Machine-learning estimates for real and hypothetical materials (not simulated directly)

With ML-r2SCAN+rVV10 with HSE06 band edges, we obtain for interstitial Sr in SrCu2S2 (Pnma) (in the growth that favours it most) (remark: further charges may be stable) a midgap formation energy of 6.00 eV.

With ML-r2SCAN with HSE06 band edges, we obtain for Vac$_{N}$ in MgPNS$_{2}$ (No. 33) (under the most favorable growth conditions for the defect) (remark: further charges may be stable) a midgap formation energy of 1.96 eV.

Calculations on Cu$_{Ga}$ in GaInBa$_{2}$O$_{5}$ (No. 74) (under the most favorable growth conditions for the defect) with ML-r2SCAN with HSE06 band edges (remark: further charges may be stable) yield a midgap formation energy of 0.31 eV.

Calculations on Sr$_{i}$ in matlockite-type strontium fluoride iodide (under the most favorable growth conditions for the defect) with ML-r2SCAN with HSE06 band edges (remark: further charges may be stable) yield a midgap formation energy of 3.15 eV.

With ML-r2SCAN with HSE06 band edges, we obtain for Vac$_{B}$ in Al$_{26}$BP$_{27}$ (No. 216) (under the most favorable growth conditions for the defect) (remark: further charges may be stable) a midgap formation energy of 2.70 eV.

With ML-r2SCAN+rVV10 with HSE06 band edges, we obtain for In$_{Bi}$ in CdBi$_{2}$Se$_{4}$ (No. 227) (under the most favorable growth conditions for the defect) (remark: further charges may be stable) a midgap formation energy of 0.22 eV.

Calculations on Sc$_{i}$ in TcSc$_{2}$O$_{5}$ (No. 15) (under the most favorable growth conditions for the defect) with ML-r2SCAN with HSE06 band edges (remark: further charges may be stable) yield a midgap formation energy of 3.72 eV.

Calculations on O vacancy in Ni4Sn3O10 (P41) (in the growth that favours it most) with ML-r2SCAN with HSE06 band edges (remark: further charges may be stable) yield a midgap formation energy of 0.88 eV.

With an ML model of the study of a defect (r2SCAN+rVV10, against HSE06's band edges), we obtain for interstitial H in GeAsSe (Pnna) (remark: further charges may be stable) a ΔH$_{f}$ of the defect at E$_{F}$ = E$_{VBM}$ + E$_{g}$/2 in its most favorable growth limit of 1.41 eV.

With ML-r2SCAN with HSE06 band edges, we obtain for Fe$_{Si}$ in BaSiN$_{2}$ (No. 64) (under the most favorable growth conditions for the defect) (remark: further charges may be stable) a midgap formation energy of 0.94 eV.

Calculations on N$_{Br}$ in H$_{26}$C$_{18}$Br$_{5}$N$_{17}$ (No. 143) (under the most favorable growth conditions for the defect) with ML-r2SCAN with HSE06 band edges (remark: further charges may be stable) yield a midgap formation energy of 2.61 eV.

With an ML model of the study of a defect (r2SCAN, against HSE06's band edges), we obtain for Ir$_{Ti}$ in barium metatitanate (No. 99) (remark: further charges may be stable) a ΔH$_{f}$ of the defect at E$_{F}$ = E$_{VBM}$ + E$_{g}$/2 in its most favorable growth limit of 0.26 eV.